Crystal & Symmetry & Case & Theory & Result \\
\hline
Zn$_3$Cr$_2$Ag$_3$IrF$_{18}$ & R3m & at 300 K & ML-r2SCAN+U & isotopically pure lattice thermal conductivity 1.0 W/(m K) \\
LiVMoO$_6$ & C2/m & - & ML-r2SCAN+rVV10 & mean lattice thermal conductivity with one isotope of each element at 300 K by the Boltzmann equation in r2SCAN 2.1 W/(m K) \\
NaBaBS$_3$ & C2/m & at 300 K & ML-r²SCAN & isotopically pure lattice thermal conductivity 0.8 W/(m K) \\
Mg$_2$SiTe$_4$ & I-42m & temperature: 300 & ML-r2SCAN+rVV10 & mean lattice thermal conductivity with one isotope of each element at 300 K by the Boltzmann equation in r2SCAN 3 W/(m K) \\
Ba$_2$TiSiP$_4$ & F222 & at 300 K & ML-r2SCAN+rVV10 & isotopically pure lattice thermal conductivity 2.3 W/(m K) \\
Al$_{12}$Ga$_2$Sb$_4$Te$_{11}$ & P3m1 & - & ML-r2SCAN+rVV10 & mean lattice thermal conductivity with one isotope of each element at 300 K by the Boltzmann equation in r2SCAN 10 W/(m K) \\
SrBeS$_2$ & I-42d & temperature: 300 & ML-r2SCAN+rVV10 & mean lattice thermal conductivity with one isotope of each element at 300 K by the Boltzmann equation in r2SCAN 2.8 W/(m K) \\
ZnP & P1 & at 300 K & ML-r²SCAN & isotopically pure lattice thermal conductivity 5 W/(m K) \\
Mg$_3$P$_4$ & Fdd2 & - & ML-r²SCAN & mean lattice thermal conductivity with one isotope of each element at 300 K by the Boltzmann equation in r2SCAN 4 W/(m K) \\
Si$_2$CS$_6$ & P4$_1$2$_1$2 & - & ML-r²SCAN & mean lattice thermal conductivity with one isotope of each element at 300 K by the Boltzmann equation in r2SCAN 2.2 W/(m K) \\
Ag$_2$ScIn$_2$TaS$_8$ & P222$_1$ & temperature: 300 & ML-r²SCAN & mean lattice thermal conductivity with one isotope of each element at 300 K by the Boltzmann equation in r2SCAN 1.0 W/(m K) \\
BaGeF & R-3m & at 300 K & ML-r²SCAN & isotopically pure lattice thermal conductivity 5 W/(m K) \\
KTmSe4S & Cc & at 300 K & ML-r2SCAN+rVV10 & isotopically pure lattice thermal conductivity 0.8 W/(m K) \\
KGdPo$_2$ & R-3m & at 300 K & ML-r²SCAN & isotopically pure lattice thermal conductivity 2.3 W/(m K) \\
Ca$_4$HfN$_4$ & P-1 & - & ML-r²SCAN & mean lattice thermal conductivity with one isotope of each element at 300 K by the Boltzmann equation in r2SCAN 6 W/(m K) \\
Zn2AsO4 & C2/m & at 300 K & ML-r2SCAN+U & isotopically pure lattice thermal conductivity 3.0 W/(m K) \\